Read every value below as a machine-learned estimate of what the stated method would give, not as a calculation or measurement. Some random noise has been added.

Turning to Au(001) on VB(111) (CrB structure) with 1.1e15 atoms/cm² of B where the two meet (remark: not checked against measurements), the ML-r2SCAN relaxed separation work (lower of the values for leaving the impurity on the film or on the substrate) amounts to about 2.19 J/m².
Turning to H at an interstitial site bound to a vacant site bordered by four Zn in substitutional positions in Si (Fd-3m), the ML-HSE06 sequential binding energy (energy with which the preformed neutral cluster holds one further neutral interstitial) amounts to 2.2 eV.
For a system consisting of an interstitial Co atom with substitutional vanadium on the Ge site as its nearest neighbour in SiGe (F-43m), the ML-HSE06 binding energy (energy released when two neutral defects form a neutral pair) is about 1.5 eV.
For an interstitial H atom with a single W interstitial as its nearest neighbour in Cu2O (Pn-3m) (remark: all defects neutral), the defect-defect binding energy at the ML-HSE06 level of theory is 2.1 eV.
System: interstitial Cr bound to the SeV complex in Si (Fd-3m); functional: ML-HSE06; interstitial trapping energy (energy before capture minus energy after, neutral charge states throughout): about 2.61 eV.
At the ML-r2SCAN level, the relaxed work of separation (cost per unit area of detaching the film, with the impurity on the more favourable face) for an overlayer of AgMg(110) on CuAl2-type W2B(101) with B at a dose of 1.2e15 cm^-2 at the buried interface (remark: not checked against measurements) is 1.9 J/m².
Next is a single O interstitial at an interface site in the Ta5B6 (relaxed from COD 1511648)/Si(110) stack (remark: an idealized interface), where ML-r2SCAN puts the bulk-to-interface transfer energy (dopant energy at the best interface site minus that in the semiconductor) at -0.7 eV.
Applied to a single S interstitial at the boundary between SiGe(001) and a film of amorphous Ca0.8Ge0.2O1.2 (remark: an idealized interface; a learned potential made the glass), ML-r2SCAN gives the segregation energy (final minus initial energy as the dopant leaves the semiconductor interior for the best interface site) as about -2.2 eV.
Within the ML-HSE06 approximation, the interstitial trapping energy (energy before capture minus energy after, neutral charge states throughout) for one N atom in an interstitial position added to a single B4V defect in germanium takes the value about 4.1 eV.
The ML-r2SCAN+rVV10 value of the relaxed adhesion energy (work per area to split the interface, minimized over which surface keeps the impurity) for the Sb(0001)/NiSi(011) (MnP structure) boundary decorated with an amount of B equivalent to 2.17 ML (remark: this method has passed no lab check, and failed one on pairs that react) is 0.66 J/m2.
Density functional theory with ML-r2SCAN puts the segregation energy (final minus initial energy as the dopant leaves the semiconductor interior for the best interface site) for Ga on a host lattice site at the boundary between Ge(110) and a film of ZrPt3 (remark: an idealized interface) at -0.6 eV.
The value we adopt for the ML-HSE06 defect-pair binding energy (all species neutral, positive for attraction) of the 1NN complex of the Mn_Zn substitutional defect with a vacant Se site in zinc-blende ZnSe is 1.1 eV.
The neutral-state binding energy obtained with ML-HSE06 for Mo on the Ga sublattice and a single Cr interstitial side by side in GaSb is 2.2 eV.
This section concerns the interface between TiN(001) and rutile-type OsO2(110) containing 1.0e15 H atoms per square centimetre (remark: this method has passed no lab check, and failed one on pairs that react), whose relaxed work of separation (cost per unit area of detaching the film, with the impurity on the more favourable face) in ML-r2SCAN+rVV10 is 0.5 J/m².
The ML-r2SCAN data give the segregation energy per atom (most stable interface position minus a position inside the semiconductor) for substitutional N on the Si site at the Si(110) face beneath a layer of CuTe (relaxed from COD 1526237) (remark: an idealized interface) as -3.55 eV.
ML-HSE06 predicts the incremental interstitial binding energy for Ni at an interstitial site bound to the vacancy-centred BiV cluster in germanium (remark: all defects neutral) to be about 2.5 eV.
ML-HSE06 | a vacancy with two Al and one Zn on neighbouring lattice sites in Ge (remark: all defects neutral) | cumulative binding energy | 2.06 eV
